Task: estimate the ML-r2SCAN result for Ru2La2Si2N (C2/m, #12).
Answer: resistivity times mean free path along best axis 16.9 ×10⁻¹⁶ Ω m²

Task: estimate the ML-r2SCAN result for Na6Tm9ZrZnGe10 (Cmcm).
Answer: resistivity times mean free path along best axis 40.0 ×10⁻¹⁶ Ω m²

Q: What does ML-r2SCAN give for YMgPd2Si2 (yttrium magnesium palladium silicide) (P-3m1, #164)?
A: The resistivity times mean free path along best axis is 10.6 ×10⁻¹⁶ Ω m².

Q: What does ML-r2SCAN give for AgPdO5Sb (C2/c, #15)?
A: The resistivity times mean free path along best axis is 183 ×10⁻¹⁶ Ω m².

Q: What does ML-r2SCAN give for BaCa2Sb4Au4Se (P-3m1, #164)?
A: The resistivity times mean free path along best axis is 78 ×10⁻¹⁶ Ω m².

Q: What does ML-r2SCAN give for BaPtCu2Ga4 intermetallic (R-3m, #166)?
A: The resistivity times mean free path along best axis is 10.2 ×10⁻¹⁶ Ω m².

Q: What does ML-r2SCAN give for Rh2NiGe (rhodium nickel germanide) (P4/mmm, #123)?
A: The resistivity times mean free path along best axis is 13.3 ×10⁻¹⁶ Ω m².

Task: estimate the ML-r2SCAN result for Nb4GeC3 (P63/mmc, #194).
Answer: resistivity times mean free path along best axis 12.1 ×10⁻¹⁶ Ω m²

Q: What does ML-r2SCAN give for Ti3C2 (R-3c)?
A: The resistivity times mean free path along best axis is 14.5 ×10⁻¹⁶ Ω m².

Task: estimate the ML-r2SCAN result for CoPd14Ge (P4/mmm).
Answer: resistivity times mean free path along best axis 10.2 ×10⁻¹⁶ Ω m²

Task: estimate the ML-r2SCAN result for La2YCo9 intermetallic (R-3m, #166).
Answer: resistivity times mean free path along best axis 17.5 ×10⁻¹⁶ Ω m²

Q: What does ML-r2SCAN give for Sc2Ag2Sn intermetallic (P-3m1, #164)?
A: The resistivity times mean free path along best axis is 20.6 ×10⁻¹⁶ Ω m².

Task: estimate the ML-r2SCAN result for Sn2Fe10Cr3Zn2V3 (P4mm, #99).
Answer: resistivity times mean free path along best axis 17.4 ×10⁻¹⁶ Ω m²

Q: What does ML-r2SCAN give for TiFe2Ni intermetallic (P4/mmm, #123)?
A: The resistivity times mean free path along best axis is 9.4 ×10⁻¹⁶ Ω m².

Task: estimate the ML-r2SCAN result for HfTiTaNb intermetallic (P4mm, #99).
Answer: resistivity times mean free path along best axis 7.4 ×10⁻¹⁶ Ω m²

Q: What does ML-r2SCAN+rVV10 give for Ag3CrScNd3As8 (R-3m, #166)?
A: The resistivity times mean free path along best axis is 23.1 ×10⁻¹⁶ Ω m².

Task: estimate the ML-r2SCAN+rVV10 result for La5SiBi4 (I4/m, #87).
Answer: resistivity times mean free path along best axis 32.4 ×10⁻¹⁶ Ω m²

Q: What does ML-r2SCAN give for Mg4RuNiSn2 intermetallic (P-6m2, #187)?
A: The resistivity times mean free path along best axis is 11.4 ×10⁻¹⁶ Ω m².

Q: What does ML-r2SCAN give for AuPdAgZn2Sc (P-6m2, #187)?
A: The resistivity times mean free path along best axis is 10.8 ×10⁻¹⁶ Ω m².

Task: estimate the ML-r2SCAN result for Sc6Rh2Sb (Immm).
Answer: resistivity times mean free path along best axis 31.7 ×10⁻¹⁶ Ω m²

Q: What does ML-r2SCAN+rVV10 give for Ni5Te4IrPt2Se12 (Fmmm, #69)?
A: The resistivity times mean free path along best axis is 30.0 ×10⁻¹⁶ Ω m².

Task: estimate the ML-r2SCAN result for SrCo2Ga intermetallic (R-3m, #166).
Answer: resistivity times mean free path along best axis 12.4 ×10⁻¹⁶ Ω m²

Task: estimate the ML-r2SCAN+rVV10 result for KZr2Te4 (potassium zirconium telluride) (Cmmm, #65).
Answer: resistivity times mean free path along best axis 23.6 ×10⁻¹⁶ Ω m²

Q: What does ML-r2SCAN give for Pd16SrAl12 intermetallic (Cm, #8)?
A: The resistivity times mean free path along best axis is 15.1 ×10⁻¹⁶ Ω m².